Task: estimate the ML-r²SCAN+rVV10 result for non-crystalline 82.5SnO2-14.4ZrO2-3.1In2O3 (mol%) (remark: a learned potential made the glass).
Answer: Young's modulus 129 GPa

Q: What does ML-DFT (r2SCAN) give for Ba12Ra12Ti5MoO36 (space group P-3)?
A: The bulk modulus K is 79 GPa.

Q: What does ML-DFT (r2SCAN) give for C18H19NO (space group P-1, no. 2)?
A: The high-frequency dielectric constant ε∞ (r2SCAN) is 2.88.

Q: What does ML-hybrid DFT (HSE06) give for non-crystalline Sb64Se36 (remark: a learned potential made the glass)?
A: The estimated bandgap without tail states is 1.29 eV.

Task: estimate the ML-r²SCAN+rVV10 result for Ba2BAsTe2 (space group Pnma).
Answer: formation enthalpy -1.24 eV/atom

Q: What does ML-DFT (r2SCAN) give for LiNbInO3 (space group R-3m, no. 166)?
A: The ωp is 3.57 eV.

Q: What does ML-r²SCAN+rVV10 give for a (21-31) slab of Mn6Nb3Co15As2 (space group R-3, no. 148)?
A: The E_surf is 2.58 J/m^2.

Q: What does ML-hybrid DFT (HSE06) give for KSb2HW4O16 (space group P21/c, no. 14)?
A: The electronic dielectric constant is 4.21.

Task: estimate the ML-DFT (r2SCAN) result for Au3In on AlGaAs2(001).
Answer: interfacial energy 0.44 J/m^2

Q: What does ML-r²SCAN+rVV10 with HSE06 band edges give for titanium(10-10)/bismuth dioxide (11-1) (remark: this method failed a lab check)?
A: The n-type Schottky barrier is 0.06 eV.

Task: estimate the ML-r²SCAN with HSE06's shift result for amorphous Mg61Ti39 oxide (remark: a learned potential made the glass; this method failed a lab check).
Answer: estimated Tauc bandgap Eg 4.41 eV

Task: estimate the ML-r²SCAN+rVV10 result for a (01-1) slab of AgHgBr2 (space group P-1, no. 2).
Answer: E_surf 0.23 J/m^2